ML-HSE06 with spin–orbit coupling gives In₀.₄₃₇₅Al₀.₀₆₂₅Ga₀.₅As/AlAs, pseudomorphic on GaAs(001) (remark: this method failed a lab check) a valence band discontinuity ΔEv (positive if higher in In₀.₄₃₇₅Al₀.₀₆₂₅Ga₀.₅As) of 0.7 eV.
ML-HSE06 with spin–orbit coupling predicts that GaAs/Al0.0625Ga0.9375As0.75P0.25 on Ge(110) (remark: this method failed a lab check) has a valence band discontinuity ΔEv (positive if higher in GaAs) of 0.1 eV.
ML-HSE06 with spin–orbit coupling gives Sn₀.₁₂₅Si₀.₈₇₅/Ge₀.₂₁₈₇₅Si₀.₇₈₁₂₅, pseudomorphic on Si₀.₀₆₂₅Ge₀.₉₃₇₅(001) (remark: this method failed a lab check) a valence band discontinuity ΔEv (positive if higher in Si₀.₈₇₅Sn₀.₁₂₅) of 0.0 eV.
ML-HSE06 with spin–orbit coupling gives AlAs/GaP₀.₇₅As₀.₂₅, pseudomorphic on In₀.₃₇₅Al₀.₆₂₅As(001) (remark: this method failed a lab check) a valence band discontinuity ΔEv (positive if higher in AlAs) of -0.4 eV.